Learned estimates of DFT results for known or invented materials (not simulated directly).

When InLa4Au5 in #123 is calculated with ML-r²SCAN, the lowest plasmon frequency is 11.2 eV.
We ran ML-r²SCAN on Nb3NiSbTeSe4 in Cmcm and found that its lowest plasmon frequency is 20.2 eV.
We ran ML-r²SCAN on Ti5MoC6 in #160 and found that its lowest plasmon frequency is 14.0 eV.
We ran ML-r²SCAN on TaTiS in #14 and found that its lowest plasmon frequency is 22.1 eV.